Surrogate-model predictions

| Crystal | Functional | Remark | Ideal work of separation [J m-2] |
|---|---|---|---|
| P4/nmm TaMoN(001) on P3121 IrGe4(10-11) | surrogate r2SCAN+rVV10 | - | 1.7 |
| holmium monosulfide (100) (Fm-3m) with a diplatinum silicide (100) (I4/mmm) overlayer | surrogate r2SCAN+rVV10 | - | 2.1 |
| CuPd(110)–tantalum(V) nitride (011) interface | surrogate r2SCAN+rVV10 | this method failed its lab check | 1.8 |
| Pt3Ge(101) (I4/mcm) with a titanium disilicide (010) (Fddd) overlayer | surrogate r2SCAN+rVV10 | - | 3.7 |